Task: estimate the ML-HSE06 result for H on Y's site in Y(SeH)Se (Pmn21) (remark: further charges may be stable).
Answer: (+1/0) thermodynamic transition level above the valence band edge 0.4 eV

Q: What does ML-HSE06 give for an interstitial H atom in Bi2Zr6O15 (Pc) (remark: further charges may be stable)?
A: The (+1/0) thermodynamic transition level above the valence band edge is 3.3 eV.

Q: What does ML-DD-RSH-CAM give for Cd-site In in Ag2CdSiTeSe3 (Cm) (remark: further charges may be stable)?
A: The acceptor ionization energy (0/-1) is 1.4 eV.

Q: What does ML-r²SCAN+rVV10 with HSE06 band edges give for single-layer HfS2 in contact with PdTe2 (remark: this method failed a lab check)?
A: The Schottky barrier to the conduction band is 0.3 eV.

Task: estimate the ML-r²SCAN+rVV10 with HSE06 band edges result for Cu3Au(111) in contact with LiCl(110).
Answer: Schottky barrier to the conduction band 4.1 eV

Q: What does ML-r²SCAN+rVV10 give for Ag(001) in contact with TiO2-terminated SrTiO3(001) (remark: this method failed a lab check)?
A: The reversible work per unit area to separate the interface into two free surfaces is 0.9 J m-2.

Q: What does ML-HSE06 give for Y10Ge3Te3 (P-62m)?
A: The E_form is -1.0 eV/atom.

Q: What does ML-r²SCAN+rVV10 give for C2/m MgV2O6(001) on Cmc21 BaMgF4(010) (remark: this method failed a lab check)?
A: The work per unit area to separate the interface into two free surfaces is 0.6 J m-2.